A fitted model's guesses for materials that may not exist

crystal	method	remark	static dielectric constant
amorphous AsSeS (atomic ratio As:Se:S = 8:33:59)	ML-r²SCAN	a learned potential made the glass	6.08
amorphous S55Li28Cr17 oxide	ML-r²SCAN	a learned potential made the glass	7.04
amorphous B68Al32 oxide	ML-r²SCAN	a learned potential made the glass	4.65
amorphous GeSbS (atomic ratio Ge:Sb:S = 25:41:34)	ML-r²SCAN	a learned potential made the glass	26.3
amorphous Zr–Y–O–N (21.4 at.% Zr, 19.8 at.% Y, 31.1 at.% O and 27.6 at.% N)	ML-r²SCAN	a learned potential made the glass	24.4
amorphous Sn14.5In12.6Ga10O62.9	ML-r²SCAN	a learned potential made the glass	14.5
amorphous Al–La–Y–Hf–O–N (25.9 at.% Al, 8.8 at.% La, 3.8 at.% Y, 3.3 at.% Hf, 46 at.% O and 12.2 at.% N)	ML-r²SCAN	a learned potential made the glass	14.7
amorphous Al22.6Mg14.2Si5O58.2	ML-r²SCAN	a learned potential made the glass	8.3